Estimates for ideal, clean interfaces

[surrogate r2SCAN+rVV10] cubic ZrC (100) grown on cubic Li2AgSb (100) (remark: this method failed a lab check: work of separation): work of separation = 1.26 J/m²
[surrogate r2SCAN+rVV10] monoclinic NbAs2 (001) grown on tetragonal WSi2 (001): work of separation = 3.52 J/m²
[surrogate r2SCAN+rVV10] P63/mmc Hf(0001) on I4/mmm BaO2(001) (remark: this method failed a lab check: work of separation): work of separation = 6.9 J/m²
[surrogate r2SCAN+rVV10] hexagonal Os (10-11) grown on cubic Ta (110): work of separation = 6.84 J/m²
[surrogate r2SCAN+rVV10] P-31m Ta2N(10-10) on Fm-3m Au(111): work of separation = 3.13 J/m²
[surrogate r2SCAN+rVV10] MgSiN2 (100)–Hf (0001) interface (remark: this method failed its lab check): work of separation = 2.73 J/m²
[surrogate r2SCAN+rVV10] cubic BN (111)A grown on hexagonal BaAgP (0001): work of separation = 1.1 J/m²
[surrogate r2SCAN+rVV10] orthorhombic Nb3B4 (001) grown on cubic TiRe (100): work of separation = 5.36 J/m²
[surrogate r2SCAN+rVV10] TaN-terminated ε-TaN-structured TaN (11−21)–Ni (001) interface (remark: this method has passed no lab check, and failed one on pairs that react): work of separation = 3.47 J/m²
[surrogate r2SCAN+rVV10] RuB2 (110)–Cd (0001) interface (remark: this method has passed no lab check, and failed one on pairs that react): work of separation = 1.89 J/m²
[surrogate r2SCAN+rVV10] tetragonal Ga2Te5 (100) grown on orthorhombic InS (010): work of separation = 0.2 J/m²
[surrogate r2SCAN+rVV10] hexagonal AuSn (10-10) grown on cubic Co2FeAl (100): work of separation = 2.88 J/m²
[surrogate r2SCAN+rVV10] Sc-terminated ScB2 (11−21)–Ce (001) interface (remark: this method has passed no lab check, and failed one on pairs that react): work of separation = 2.17 J/m²
[surrogate r2SCAN+rVV10] trigonal PtSe2 (0001) grown on hexagonal NiSb (0001): work of separation = 2.08 J/m²
[surrogate r2SCAN+rVV10] cubic FeNi3 (100) grown on cubic MgTe2 (100) (remark: this method failed a lab check: work of separation): work of separation = 1.84 J/m²
[surrogate r2SCAN+rVV10] trigonal HfTe2 (0001) grown on orthorhombic Ga (001): work of separation = 0.48 J/m²
[surrogate r2SCAN+rVV10] I-4 Ni3P(101) on F-43m GaN(110) (remark: this method failed a lab check: work of separation): work of separation = 1.94 J/m²
[surrogate r2SCAN+rVV10] cubic Co3O4 (100) grown on cubic RuS2 (100): work of separation = 2.06 J/m²
[surrogate r2SCAN+rVV10] orthorhombic TaB (001) grown on rhombohedral Bi (01-12): work of separation = 2.22 J/m²
[surrogate r2SCAN+rVV10] cubic SrS (100) grown on monoclinic BaBiO3 (10-1): work of separation = 0.8 J/m²
[surrogate r2SCAN+rVV10] orthorhombic TiSi (001) grown on tetragonal Mn3Ga (001): work of separation = 3.15 J/m²
[surrogate r2SCAN+rVV10] tetragonal Y2BiO2 (101) grown on cubic ThO2 (111) (remark: this method failed a lab check: work of separation): work of separation = 1.16 J/m²
[surrogate r2SCAN+rVV10] P63/mmc Ta4AlC3(0001) on R-3m RbDyO2(0001) (remark: this method failed a lab check: work of separation): work of separation = 0.48 J/m²
[surrogate r2SCAN+rVV10] monoclinic TiO (001) grown on tetragonal AgGaTe2 (110) (remark: this method failed a lab check: work of separation): work of separation = 1.62 J/m²
[surrogate r2SCAN+rVV10] cubic ZrN (100) grown on cubic Ti3AlC (110): work of separation = 3.37 J/m²
[surrogate r2SCAN+rVV10] hexagonal WN (10-10) grown on tetragonal BaHCl (101) (remark: this method failed a lab check: work of separation): work of separation = 0.62 J/m²
[surrogate r2SCAN+rVV10] Pnma NiGe(101) on P63/mcm Zr5Ge3(0001): work of separation = 3.56 J/m²
[surrogate r2SCAN+rVV10] trigonal Sc2C (0001) grown on tetragonal Gd2BiO2 (001): work of separation = 2.81 J/m²
[surrogate r2SCAN+rVV10] tetragonal TaMoN (001) grown on cubic HoMg (100): work of separation = 2.17 J/m²
[surrogate r2SCAN+rVV10] tetragonal SrMoO4 (001) grown on tetragonal ZnSiAs2 (100): work of separation = 0.42 J/m²
[surrogate r2SCAN+rVV10] cubic Pt (111) grown on tetragonal Cu2CdSiTe4 (110) (remark: this method failed a lab check: work of separation): work of separation = 1.82 J/m²
[surrogate r2SCAN+rVV10] tetragonal Co2B (110) grown on hexagonal WC (10-10): work of separation = 5.33 J/m²